# Properties predicted by machine learning for materials that may not exist (not calculations)

CaHf4N6 (P1)
functional: ML-r²SCAN shifted to the HSE06 gap
energy at which direct absorption first reaches 10 per micrometre: 2.93 eV

(NH4)2MnO(P2O7) (P4bm)
functional: ML-r²SCAN+U+rVV10
E(next same-spin CB) − E(lowest CB): 0.02 eV